# Estimates from a network trained on simulations for known or invented materials (not simulated directly)

## orthorhombic iron diphosphide (010) covered by chalcopyrite copper indium telluride (110)
ML-r²SCAN+rVV10 with HSE06 band edges results
valence band offset of the film with respect to the substrate: 0.75 eV

## cubic beryllium selenide (110) covered by perovskite lanthanum rhodate (001)
ML-r²SCAN+rVV10 with HSE06 band edges results
valence band offset of the film with respect to the substrate: -0.54 eV

## trigonal magnesium iodide (0001) covered by rhombohedral RbSmO2(0001), coincidence cell 2
ML-r²SCAN+rVV10 with HSE06 band edges results
remark: 4f levels left out
valence band offset of the film with respect to the substrate: 3.53 eV

## Cmc21 HfGeTe4(010) on Cmc21 Bi2GeO5(110)
ML-r²SCAN+rVV10 with HSE06 band edges results
valence band offset of the film with respect to the substrate: 1.79 eV

## cubic sodium fluoride (100) covered by titanium dioxide (100) [P42/mnm]
ML-r²SCAN+rVV10 with HSE06 band edges results
valence band offset of the film with respect to the substrate: 1.15 eV

## Pbam PbZrO3(100) on Fd-3m Si(110), fit 2
ML-r²SCAN+rVV10 with HSE06 band edges results
valence band offset of the film with respect to the substrate: -0.90 eV

## P-3m1 Sm2O2S(0001) on F-43m LiAlGe(100)
ML-r²SCAN+rVV10 with HSE06 band edges results
remark: 4f levels left out
valence band offset of the film with respect to the substrate: -3.32 eV

## cubic silicon(100) covered by hexagonal beryllium oxide (10-10), coincidence cell 2
ML-r²SCAN+rVV10 with HSE06 band edges results
valence band offset of the film with respect to the substrate: -4.60 eV

## ilmenite-type calcium stannate (0001) covered by orthorhombic AgCu2PS4(110)
ML-r²SCAN+rVV10 with HSE06 band edges results
valence band offset of the film with respect to the substrate: 1.39 eV

## chalcopyrite CuBS2(101) covered by trigonal calcium iodide (0001), coincidence cell 3
ML-r²SCAN+rVV10 with HSE06 band edges results
valence band offset of the film with respect to the substrate: -1.83 eV

## R-3m Ba3P2O8(0001) on P41212 SiO2(001)
ML-r²SCAN+rVV10 with HSE06 band edges results
valence band offset of the film with respect to the substrate: 1.96 eV

## Fd-3m MgIn2S4(100) on Fm-3m SrSe(100)
ML-r²SCAN+rVV10 with HSE06 band edges results
valence band offset of the film with respect to the substrate: -1.32 eV

## tetragonal iron trigallide (101) covered by trigonal tellurium(10-10)
ML-r²SCAN+rVV10 with HSE06 band edges results
valence band offset of the film with respect to the substrate: 0.44 eV

## P-3m1 Ba5Ta4O15(0001) on P42/nmc HfO2(001)
ML-r²SCAN+rVV10 with HSE06 band edges results
valence band offset of the film with respect to the substrate: 2.06 eV

## cubic strontium oxide (100) covered by 2H-AgAlO2(10-10)
ML-r²SCAN+rVV10 with HSE06 band edges results
valence band offset of the film with respect to the substrate: -1.27 eV

## P63mc InN(10-10) on I-42d AgInSe2(110)
ML-r²SCAN+rVV10 with HSE06 band edges results
valence band offset of the film with respect to the substrate: -0.53 eV